formula	symmetry	system	method	result
Cs2MgHAu3	P-1	-	ML-r²SCAN	electron band mass 0.5 m_e
tetragonal V₂SrO₄	I4₁/a, no. 88	Sr vacancy (v_Sr) diffusion, ion charge: 2, path: the easiest	ML-HSE06 on a learned potential's paths	migration barrier 1.1 eV